Predictions of a model fitted to DFT for materials that may not exist (not calculations):

| formula | functional | remark | DC dielectric constant |
|---|---|---|---|
| non-crystalline AlSrSiTaOxNy (Al:Sr:Si:Ta = 53:29:11:7, O:N = 62:38) | ML-DFT (r2SCAN) | a learned potential made the glass | 11.2 |